Compound  Functional  Remark  Schottky barrier to the conduction band [eV]
TmIn3(110) on AlGaN2(100) [wurtzite (11-20)]  ML-r2SCAN+rVV10 with HSE06 band edges  this method failed a lab check; 4f levels left out  1.8
Ni2B(101) on Bi12GeO20(110)  ML-r2SCAN+rVV10 with HSE06 band edges  this method failed a lab check  1.3